Estimates, from a fitted model

ML-estimated electronic permittivity:
Tb2MgS4 = 5.1
BaMn(TeO3)2 = 3.88
KGdSiS4 = 4.80
LiCo3F7 = 2.23
BiCo7O12 = 9.7
Li2MgGe = 13.8
V4SnS8 = 12.7
ZrSi0.04Ge0.96O4 = 4.33
DyBi3SeI10 = 7.1
Ni0.9Cu0.1In2S4 = 7.3
TmFe4P12 = 19.9
Nd3InO6 = 4.04
V0.0775Sn0.83Bi0.0775S2 = 7.6
Cu5Ge2Mo3O18 = 4.01
FeBr5O14 = 3.94
MnBi0.23Sb1.77Te4 (R-3m, rhombohedral) = 31.4